Output of a DFT surrogate for real and hypothetical materials (not simulated directly):

| formula | space group | method | static relative permittivity |
|---|---|---|---|
| Ca3InP3 | Pnma | ML-r2SCAN and r2SCAN+rVV10 | 17.3 |
| CsAuSe2O8 | P-1 | ML-r²SCAN | 6.22 |
| Au2CaGeTe2S2 | C2 | ML-r2SCAN and r2SCAN+rVV10 | 14.0 |
| BaTiHf2O7 | P21/c | ML-r²SCAN | 21.1 |
| AgGa2AsSe2 | I-4m2 | ML-r²SCAN | 12.1 |
| Ba3Y2MoO9 | C2/c | ML-r²SCAN | 39.3 |
| Ca2ScMoO6 | C2/m | ML-r2SCAN+U and HSE06 | 35.6 |
| clinopyroxene CoSrGe2O6 | - | ML-r2SCAN+U, with HSE06's ε∞ | 9.2 |
| Li9Na2CsSi12O30 | P-1 | ML-r2SCAN and r2SCAN+rVV10 | 5.79 |
| CoSr2BaO5 | I4/mcm | ML-r2SCAN+U and HSE06 | 18.6 |
| Nb3Al5Rb6FeO24 | Cm | ML-r²SCAN | 10.0 |
| Ti2SnO6 | C2/c | ML-HSE06 | 25.9 |
| Ga3MnO6 | Ibca | ML-r2SCAN and HSE06 | 12.7 |
| Mo2Ba4O7 | Cmce | ML-r2SCAN+U and HSE06 | 16.6 |
| Ga3Tl2RbF12 | R-3m | ML-r²SCAN | 12.4 |
| CsZr2Te3P3O18 | R-3c | ML-r²SCAN | 14.0 |
| Na2SO4 | P2_1/c | ML-r²SCAN | 5.92 |
| Ni2Ge3O8 | C2/m | ML-r2SCAN+U, with HSE06's ε∞ | 9.6 |
| La3MgAl3S10 | Imma | ML-r2SCAN+rVV10, with PBEsol+U's ε∞ | 16.9 |
| Bi14S5O36 | C2 | ML-r²SCAN | 39.8 |
| K2Sb2MoW3O16 | C2/m | ML-r²SCAN | 17.6 |
| LiNd2HO3 | Immm | ML-r²SCAN | 27.0 |
| RbCaCO3F | P-62m | ML-r²SCAN | 6.8 |
| CuC2S2O6F6 | P-1 | ML-r2SCAN+rVV10 and HSE06 | 3.68 |
| Tl2YAcSeS3 | P2/m | ML-r2SCAN and r2SCAN+rVV10 | 20.7 |
| Al7ScN8 | P3m1 | ML-r²SCAN | 9.0 |
| InLi3F6 | P2_1/c | ML-r²SCAN | 9.4 |
| AlGe2As | I-42d | ML-r2SCAN and r2SCAN+rVV10 | 14.0 |
| YRbSiS4 | P2_1/c | ML-r2SCAN and r2SCAN+rVV10 | 9.0 |
| Ga3Y2Ca12K3O21 | C2/c | ML-r2SCAN0 | 12.5 |
| MnSi3C2N2 | P-4m2 | ML-r²SCAN | 9.9 |
| LiPF6·3H2O | P6_3mc | ML-r2SCAN and r2SCAN+rVV10 | 4.36 |